formula & space group & system & method & swap energy ΔE$_{swap}$ for two nearby atoms [eV] \\
\hline
Ag3ScSe4 & I-42m & Sc and Ag on each other's sites, charge: 0 & ML-DFT (r2SCAN) & 0.58 \\